Values estimated by a neural network for possibly hypothetical materials.

LaTiMg₂ [P4/mmm] by ML-DFT (r2SCAN) => lightness in the CIE L*a*b* color space 82.8
Ca₂Li₃Al₄Ge [P-4m2] by ML-DFT (r2SCAN) => lightness in the CIE L*a*b* color space 79.0
CoCu₆Ni₅N₄ [Imma] by ML-DFT (r2SCAN) => lightness in the CIE L*a*b* color space 74.1
shandite-type Ni₃Tl₂S₂ by ML-DFT (r2SCAN) => lightness in the CIE L*a*b* color space 71.0
Pd5AlP [P4/mmm] by ML-DFT (r2SCAN) => lightness in the CIE L*a*b* color space 83.1
La₂Mg₆In₃ [P-62m] by ML-DFT (r2SCAN) => lightness in the CIE L*a*b* color space 80.7
Ba₃MgCu₄ [Pmmn] by ML-DFT (r2SCAN) => lightness in the CIE L*a*b* color space 81.3
TiPd₃ [P2/c] by ML-DFT (r2SCAN) => lightness in the CIE L*a*b* color space 83.0
Hf₃Cr₃AsSb₂ [P-62m] by ML-DFT (r2SCAN) => lightness in the CIE L*a*b* color space 76.0
Eu₂Y₃UTe₆ [C2/m] by ML-r2SCAN+rVV10 => lightness in the CIE L*a*b* color space 50.3
ordered Ti₀.₅Zr₀.₅Si₂ [C2/m] by ML-DFT (r2SCAN) => lightness in the CIE L*a*b* color space 76.3
NbAu [Cmme] by ML-DFT (r2SCAN) => lightness in the CIE L*a*b* color space 81.4
Cu5Pt10Au3 [P4/mmm] by ML-DFT (r2SCAN) => lightness in the CIE L*a*b* color space 85.3
Sr₃La₃ScTe₈ [R-3m] by ML-r2SCAN+rVV10 => lightness in the CIE L*a*b* color space 54.8
Ba₂Y₃Co₂Sb₅Rh₃ [Cmce] by ML-DFT (r2SCAN) => lightness in the CIE L*a*b* color space 71.9
YNiCuGe [R3m] by ML-DFT (r2SCAN) => lightness in the CIE L*a*b* color space 75.4
Y₆Ni₂₃Si [Fm-3m] by ML-DFT (r2SCAN) => lightness in the CIE L*a*b* color space 80.6
CsMn₂O₆ [Fd-3m] by ML-DFT (r2SCAN) => lightness in the CIE L*a*b* color space 51.0
SrCeNi₂ [P4/mmm] by ML-DFT (r2SCAN) => lightness in the CIE L*a*b* color space 77.7
CuTiZrS₄ [Imma] by ML-DFT (r2SCAN) => lightness in the CIE L*a*b* color space 66.3
NiPdGa [C2/m] by ML-DFT (r2SCAN) => lightness in the CIE L*a*b* color space 79.4
LaY₂Al₂ [P4/mbm] by ML-DFT (r2SCAN) => lightness in the CIE L*a*b* color space 76.8
La6HfZrZn2In2 [P4/nbm] by ML-DFT (r2SCAN) => lightness in the CIE L*a*b* color space 82.3
Sr₂Cu₄InSn₃ [P-4m2] by ML-DFT (r2SCAN) => lightness in the CIE L*a*b* color space 77.4